These calculated values have been blurred a little, so none is exact.

For the energy relative to the main interface site (in place of Si, in the interior of Si) of As substituting for Ge or Si at the Si0.75Ge0.25/Si(110) heterointerface (1.19·10¹⁴ at./cm²) (remark: the alloy is an ordered stand-in), approximate r2SCAN meta-GGA yields 0.06 eV.
Turning to Al0.5625Ga0.4375As/In0.25Ga0.75As on GaAs(001), the approximate HSE06 with spin–orbit coupling electron barrier from the first layer into the second amounts to about -0.55 eV.
Approximate r2SCAN meta-GGA predicts the migration barrier (within the (0 0 1) plane) for palladium interstitial migration in ordered zincblende InGaAs2 (P-4m2, charge state 0) to be 0.31 eV.
Result for C(O)-F(O) in baddeleyite (ZrO2), approximate HSE06 hybrid DFT level, binding energy (positive if they attract) (Fermi level at mid-gap): -0.2 eV.
Here the valence offset (film less substrate) for P63cm GdInO3(10-10) on Cmc21 Ag2GeS3(010) (remark: 4f levels left out) is given by approximate r2SCAN+rVV10 with HSE06 band edges as -1.69 eV.
As for Al(Ga)-C(O) in monoclinic Ga2O3 (remark: Al_Ga–C_O(+2) has rearranged away from the named sites; the host may rearrange around Al_Ga–C_O(+2)), the metastable transition level above valence band (+3/+2) with approximate HSE06 hybrid DFT comes out at 2.57 eV.
With approximate r2SCAN+rVV10, the work of separation for R-3m B6P(0001) on R-3m Ca2Pt3O8(0001) is about 4.05 J/m².
The approximate r2SCAN meta-GGA functional places the migration barrier (in all three dimensions) for tungsten interstitial migration in ordered zincblende SiGe (F-43m, charge state 0) (remark: At the highest saddle the closed shell isn't the lowest electronic state; If the spin changes on the way, to 2 unpaired electrons, the barrier in r2SCAN could be as low as 2.16 eV; If the spin changes on the way, to 2 unpaired electrons, the barrier in HSE06 could be as low as 2.18 eV; If the spin changes on the way, to 4 unpaired electrons, the barrier in r2SCAN in the smaller cell could be as low as 2.20 eV) at about 2.34 eV.
At the approximate r2SCAN (Ansatz, relaxing) level, the segregation energy per defect for a Σ5(310) grain boundary in molybdenum with phosphorus replacing the host atom at the small-volume site is about -2.6 eV.
When P on Ge's site next to Si on Ge's site in diamond-cubic Ge (Fd-3m) is treated with approximate HSE06 hybrid DFT, the binding energy (positive if they attract) (between neutral defects) is -0.08 eV.
According to approximate r2SCAN meta-GGA, the activation energy of diffusion for diffusion of rhodium-site aluminum via rhodium vacancies in fcc Rh (Fm-3m) equals about 3.56 eV.
Turning to In substituting for Al or Ga at the Al0.25Ga0.75N/GaN(0001) interface (0.71·10¹⁴ at./cm²), the approximate r2SCAN meta-GGA segregation energy (from the interior of Al0.25Ga0.75N) amounts to about 0.04 eV.
The approximate r2SCAN meta-GGA result for the migration barrier (along [1 0 0]) of molybdenum interstitial migration in rutile SnO2 (P4_2/mnm, charge state +3, unpaired electrons: 3) (remark: At the lowest form or the saddle a carrier is only weakly bound, and spreads over much of the supercell; If the spin changes on the way, to 1 unpaired electrons, the barrier in r2SCAN could be as low as 1.38 eV; If the spin changes on the way, to 1 unpaired electrons, the barrier in HSE06 could be as low as 1.51 eV) is about 1.38 eV.
